Crystal, Theory, Remark, Hole barrier from the first layer into the second [eV]
"LaScO3/PbTi0.5Zr0.5O3 heterojunction, pseudomorphic on BaTiO3(001)", an ML model of a dielectric-dependent hybrid + SOC, this method failed a lab check, -0.96